Rough figures, taken from calculations and perturbed at random.

The approximate PBE0 prediction for the (2+/0) CTL above the VBM of the hafnium-hydrogen pair (Hf_Al–H_i) in α-Al2O3 (R-3c) is about 4.4 eV.
Applied to In0.625Al0.1875Ga0.1875Sb/InSb on InSb(001), approximate HSE06 + SOC gives the barrier height for electrons going from In0.625Al0.1875Ga0.1875Sb to InSb as about -0.03 eV.
Within approximate r2SCAN+rVV10, the work of separation W_sep for TiSb2(112) (I4/mcm) on La(0001) (P63/mmc) comes to about 2.66 J/m2.
Note that the approximate HSE migration barrier along [0 1 0] for V_Al-mediated Ga_Al diffusion in θ-Al2O3 (q = -3) is about 2.70 eV.
Result for the Ga0.6875In0.3125P/In0.0625Ga0.9375As0.4375P0.5625 interface, pseudomorphic on GaAs(001), approximate HSE06 + SOC level, barrier height for electrons going from In0.3125Ga0.6875P to In0.0625Ga0.9375As0.4375P0.5625: about 0.08 eV.
Turning to the carbon-tantalum pair (C_O–Ta_Zr) in monoclinic ZrO2 (P21/c), the approximate HSE metastable (0/-) CTL below the CBM amounts to about 2.88 eV.
Density functional theory with approximate HSE06 + SOC puts the barrier height for electrons going from Al0.625Ga0.375P to Al0.9375Ga0.0625As0.25P0.75 for the Ga0.375Al0.625P/Al0.9375Ga0.0625As0.25P0.75 interface, pseudomorphic on Al0.875Ga0.125P(001) at about -0.08 eV.
The approximate r2SCAN (VASP, relaxed) result for the ΦBn shift of In substituting for Si in atomic layer 1 of the interface between amorphous Ti0.50Si0.50 and Si (site 2, coordinated by 2 Ti and 2 Si, sample 10) is 0.10 eV.
Evaluating the E_bind for neutral defects (positive = bound) for the calcium-lithium pair (Ca_Ga–Li_i) in beta-Ga2O3 (C2/m) with approximate HSE gives 3.88 eV.
The approximate r²SCAN result for the (0/-) CTL above the VBM of the fluorine-scandium pair (F_O–Sc_Mg) in rock-salt MgO (remark: at or just beyond a band edge in HSE06) is about 5.76 eV.
If you need the interface segregation energy with respect to a bulk-like site in InP for the Te-for-As or Te-for-P substitution at the heterointerface of In0.5Al0.5As on (001)-oriented InP (1.43×10¹⁴ per cm²), approximate r²SCAN gives 0.07 eV.
[approximate r2SCAN+rVV10 with HSE06 band edges] The barrier height for electrons going from BP to CuAlSe2 for I-42d CuAlSe2(110) on F-43m BP(110) is about 0.16 eV.
Estimated E_bind for C_N′ + P_Si^{•} ⇌ (C_N–P_Si)^{×} (positive = bound) for the carbon-phosphorus pair (C_N–P_Si) in beta-Si3N4 (P63/m) (approximate HSE): 1.87 eV.
In the case of the zirconium-vacancy pair (Zr_Sc–V_Sc) in bixbyite Sc2O3, the E_bind for neutral defects (positive = bound) from approximate HSE is about 3.54 eV.
Approximate r2SCAN with HSE06 band edges predicts the hole injection barrier for NiAs2 on InGaP2(110) (remark: this method failed its lab check) to be 0.6 eV.
Applied to La dissolved in Pt at 900 K, approximate r²SCAN gives the E_seg at the most stable site as about -2.9 eV.
For P-62m Pd2Si(10-10) on P42/ncm AuI(001) (remark: this method failed a lab check: a barrier's change between two metals on one substrate), the approximate r2SCAN+rVV10 with HSE06 band edges electron injection barrier is 1.13 eV.
The (0/-) CTL above the VBM for the zinc-vacancy pair (Zn_Al–V_O) in alpha-Al2O3 (R-3c), according to approximate PBE0, is 3.71 eV.
